# Surrogate-model predictions (not simulated directly)

Mg5Tl2As6 (space group Pbam, No. 55)
functional: ML-r2SCAN
high-frequency dielectric constant ε∞: 13.8